compound; method; remark; effective work function [eV]
Ti3Zr/a-ZrO2 interface, interfacial oxygen 4.5 nm⁻²; ML-r2SCAN; "a learned potential made the glass; this method failed a lab check"; 3.60
largely disordered Os3Ca/a-HfO2 interface, interfacial oxygen 2 nm⁻²; ML-r2SCAN; "a learned potential made the glass; this method failed a lab check"; 3.91
crystalline NbPt on amorphous SiO2; ML-r2SCAN; "a learned potential made the glass; this method failed a lab check"; 4.40
crystalline Mo/a-ZrO2 interface; ML-r2SCAN; "a learned potential made the glass; this method failed a lab check"; 3.96
Ag3V/a-HfO2 interface; ML-r2SCAN; "a learned potential made the glass; this method failed a lab check"; 3.96
Ti3Tc/a-HfO2 interface, interfacial oxygen 7 nm⁻²; ML-r2SCAN; "a learned potential made the glass; this method failed a lab check"; 3.64
largely disordered AlLu/a-Al2O3 interface; ML-r2SCAN; "a learned potential made the glass; this method failed a lab check"; 3.32
RhRe/a-HfO2 interface; ML-r2SCAN; "a learned potential made the glass; this method failed a lab check"; 4.42
LuV/a-Al2O3 interface; ML-r2SCAN; "a learned potential made the glass; this method failed a lab check"; 3.34
crystalline Nb3TiN4/a-HfO2 interface, interfacial oxygen 4.5 nm⁻²; ML-r2SCAN; "a learned potential made the glass; this method failed a lab check"; 4.93
crystalline HfMoC2/a-Al2O3 interface; ML-r2SCAN; "a learned potential made the glass; this method failed a lab check"; 3.92
Tc3Cr/a-HfO2 interface; ML-r2SCAN; "a learned potential made the glass; this method failed a lab check"; 4.04
Zr3Hf/a-ZrO2 interface; ML-r2SCAN; "a learned potential made the glass; this method failed a lab check"; 3.71
crystalline BaTiN2/a-HfSiO4 interface; ML-r2SCAN; "a learned potential made the glass; this method failed a lab check"; 3.88
crystalline NbZrN2/a-SiO2 interface; ML-r2SCAN; "a learned potential made the glass; this method failed a lab check"; 3.89
RhW on amorphous HfO2; ML-r2SCAN; "a learned potential made the glass; this method failed a lab check"; 4.23
largely disordered SrBi/a-Al2O3 interface; ML-r2SCAN; "a learned potential made the glass; this method failed a lab check"; 3.46
crystalline Ta3ZrC4/a-HfO2 interface; ML-r2SCAN; "a learned potential made the glass; this method failed a lab check"; 3.89
crystalline Zr3WN4/a-HfO2 interface; ML-r2SCAN; "a learned potential made the glass; this method failed a lab check"; 3.95
N3Ba/a-ZrO2 interface; ML-r2SCAN; "a learned potential made the glass; this method failed a lab check"; 3.64
crystalline NiRh/a-HfSiO4 interface; ML-r2SCAN; "a learned potential made the glass; this method failed a lab check"; 5.04
Pt3Co/a-SiO2 interface; ML-r2SCAN; "a learned potential made the glass; this method failed a lab check"; 5.04
largely disordered AlHf/a-ZrO2 interface, interfacial oxygen 7 nm⁻²; ML-r2SCAN; "a learned potential made the glass; this method failed a lab check"; 3.55
Lu3Ni/a-ZrO2 interface, interfacial oxygen 4.5 nm⁻²; ML-r2SCAN; "a learned potential made the glass; this method failed a lab check"; 3.48